Estimated by a model fitted to DFT

Within estimated HSE06, the Nb_Hf-V_O complex in HfSiO4 (space group I41/amd) is found to have an energy lowering upon pairing, Nb_Hf(-1) + v_O(-1) → Nb_Hf–v_O(-2) of 0.86 eV.
Sn on Sc's site next to interstitial Li in C-type Sc2O3 was studied in ML-estimated HSE06, where its pair binding energy (Sn_Sc(-1) + Li_i(-1) → Sn_Sc–Li_i(-2)) equals 0.34 eV.
A nearest-neighbor pair of a molybdenum atom occupying a titanium site and arsenic replacing a titanium atom in tetragonal SrTiO3 was studied in ML-HSE06, where its binding energy of the complex formed via As_Ti(+1) + Mo_Ti(+2) → As_Ti–Mo_Ti(+3) equals -0.02 eV.
A complex of the Sr_Si substitutional defect and Sr occupying one Si site at nearest-neighbour separation in β-Si3N4 was studied in ML-predicted HSE06 (remark: shallow levels aren't counted), where its E_C − ε(-2/-3) equals 2.94 eV.
A complex of C at an interstitial site and vanadium at an interstitial site in rutile GeO2 (space group P4_2/mnm) was studied in estimated DFT-HSE06 (remark: shallow levels aren't counted), where its transition level above valence band (+2/+1) equals 2.37 eV.
The nearest-neighbour pair of Se at a site normally held by N and O on the N sublattice in wurtzite GaN (space group P63mc) was studied in ML-estimated HSE06, where its pair binding energy at total charge 0 equals -0.29 eV.
Al on Ge's site next to In on Ge's site in germanium was studied in surrogate HSE06 (remark: shallow levels aren't counted), where its transition level above valence band (0/-1) equals 0.15 eV.
Al replacing a Hf atom next to interstitial Fe in baddeleyite-type HfO2 was studied in ML-predicted HSE06, where its binding energy (attraction positive) for Al_Hf(-1) + Fe_i(0) → Al_Hf–Fe_i(-1) equals 0.66 eV.
Within ML-HSE06, Ca on Si's site next to Zn on Si's site in α-quartz SiO2 is found to have a binding energy in the neutral charge state of 2.95 eV.
Within surrogate HSE06, the Lu_Zn-Fe_i complex in zinc-blende ZnTe is found to have a binding energy (positive if they attract) (Lu_Zn(+1) + Fe_i(+1) → Lu_Zn–Fe_i(+2)) of -0.15 eV.
Within estimated HSE06, the 1NN complex of the O interstitial with the Cu_i defect in C-type Y2O3 is found to have a binding energy of the pair in charge state -3 of -0.22 eV.
Within surrogate HSE06, Hf at a Ti site beside Ag on the Ti site in anatase TiO2 (space group I41/amd) (remark: shallow levels aren't counted) is found to have a thermodynamic charge transition level (+1/0) from the valence band of 0.75 eV.
Within ML-estimated HSE06, interstitial Ru atoms in charge state +1 in rhombohedral YOF is found to have a kinetic barrier to long-range diffusion of 2.14 eV.
C on Al's site next to interstitial Fe in α-Al2O3 was studied in ML-predicted HSE06, where its pair binding energy for a Fermi level at the conduction band's bottom equals 3.29 eV.
Within surrogate HSE06, Ga on the Al site next to Mo at an Al site in wurtzite AlN (remark: shallow levels aren't counted) is found to have a E(+2/+1) − E_VBM of 1.93 eV.
Se on Si's site next to interstitial Co in diamond cubic Si (space group Fd-3m) was studied in estimated HSE06, where its E_B (neutral) equals 0.63 eV.
One F atom in an interstitial position next to a single Cl atom replacing Si in 4H-SiC (space group P63mc) was studied in ML-predicted HSE06, where its binding energy (positive if they attract) (Cl_Si(+3) + F_i(-1) → Cl_Si–F_i(+2)) equals 2.83 eV.
A pair made of a vanadium interstitial and an Ag atom occupying a Ga lattice site in cubic GaP was studied in ML-predicted DFT-HSE06, where its binding energy (positive if they attract) (between neutral defects) equals 3.02 eV.
A complex of Mo at a site normally held by Zn and the Cu-on-Zn substitution at nearest-neighbour separation in zinc-blende ZnS was studied in ML-predicted HSE06 (remark: shallow levels aren't counted), where its transition level above valence band (+1/0) equals 1.45 eV.
P on O's site next to a vacancy of Zr in monoclinic ZrO2 (space group P21/c) was studied in estimated HSE06, where its pair binding energy at total charge -1 equals 5.05 eV.
The first-neighbour pair formed by substitutional Ca on the In site and C on the P sublattice in zinc-blende InP was studied in ML-estimated HSE06 (remark: shallow levels aren't counted), where its transition level above valence band (+2/+1) equals 0.01 eV.
Within ML-predicted HSE06, a single O vacancy and one As atom in place of a host Cu atom on neighbouring sites in Cu2O (space group Pn-3m) (remark: shallow levels aren't counted) is found to have a +2/+1 level relative to the VBM of 0.53 eV.
Within ML-predicted HSE06, a complex of a Li_Zn substitution and Sc in place of one Zn atom in InGaZnO4 (space group P2/m) (an ordered alloy) is found to have a binding energy (attraction positive) for Li_Zn(-1) + Sc_Zn(+1) → Li_Zn–Sc_Zn(0) of 0.49 eV.
Within estimated HSE06, Al on W's site next to C on S's site in bulk 2H-WS2 is found to have a fixed-charge binding energy (q = -3) of -0.44 eV.